Values estimated by a neural network for possibly hypothetical materials (not first-principles results)

Calculations on Hf6NO (R-3) with ML-r2SCAN meta-GGA yield a plasma frequency of 2.57 eV.
With ML-r2SCAN, from the Fermi surface, we obtain for Pd3Au4Zr (P4mm) a ⟨ωp⟩ of 4.37 eV.
With ML-r2SCAN, from the Fermi surface, we obtain for N5Ti4Y (P1) a ⟨ωp⟩ of 3.92 eV.
Calculations on Ba4GaPt4Zn8 (R3m) with ML-r2SCAN meta-GGA yield a plasma frequency of 3.19 eV.
Calculations on CrPd6V2 (Fmmm) with ML-r2SCAN meta-GGA yield a plasma frequency of 3.08 eV.
With ML-r2SCAN meta-GGA, we obtain for AlCo2Pt4Rh (I4mm) a plasma frequency of 4.91 eV.
With ML-r2SCAN meta-GGA, we obtain for Ga4In4NiY2 (Immm) a plasma frequency of 4.22 eV.
Calculations on Al4Cu4Pd2Zn5 (P4/mmm) with ML-r2SCAN meta-GGA yield a plasma frequency of 6.83 eV.
Calculations on MgNbRh2 (Pmmn) with ML-r2SCAN meta-GGA yield a plasma frequency of 3.88 eV.
With ML-r2SCAN meta-GGA, we obtain for CaLa31 (Pm-3m) a plasma frequency of 2.61 eV.
With ML-r2SCAN meta-GGA, we obtain for Sc3CoPd (Fmmm) a plasma frequency of 2.41 eV.
Calculations on Mo3NPt2 (P4132) with ML-r2SCAN meta-GGA yield a plasma frequency of 1.41 eV.
With ML-r2SCAN meta-GGA, we obtain for MgNbSc2 (P4/mmm) a plasma frequency of 3.70 eV.
Calculations on Mn16V7Cr7NiPt (P-3m1) with ML-r2SCAN meta-GGA yield a plasma frequency of 2.79 eV.
With ML-r2SCAN meta-GGA, we obtain for CuPtSc2 (Immm) a plasma frequency of 4.98 eV.
With ML-r2SCAN meta-GGA, we obtain for BIr5Nb6RuYZr3 (P4/mmm) a plasma frequency of 3.81 eV.
Calculations on CNiV2 (R-3m) with ML-r2SCAN meta-GGA yield a plasma frequency of 3.95 eV.
Calculations on Te5Ti (P2/m) with ML-r2SCAN+rVV10 yield a plasma frequency of 1.99 eV.
With ML-r2SCAN meta-GGA, we obtain for Nb12Zn3Al (Pmmm) a plasma frequency of 3.45 eV.
Calculations on BiS2Sc (P4/mbm) with ML-r2SCAN+rVV10 yield a plasma frequency of 5.33 eV.
With ML-r2SCAN meta-GGA, we obtain for Al3MgNi3Zn (P-6) a plasma frequency of 4.77 eV.
Calculations on O3RaRu (Pm-3m) with ML-r2SCAN meta-GGA yield a plasma frequency of 3.62 eV.
With ML-r2SCAN meta-GGA, we obtain for V3Fe4In (R-3m) a plasma frequency of 2.76 eV.
Calculations on BiRuSc2 (P4/mmm) with ML-r2SCAN meta-GGA yield a plasma frequency of 4.93 eV.